A fitted model's guesses for real and hypothetical materials.

[ML-DD-r2SCANH with spin-orbit coupling] Be3CaHgSe5 [C2221]: estimated electronic band gap = 3.04 eV
[ML-HSE] ScMoO4 [P2/c]: estimated electronic band gap = 1.51 eV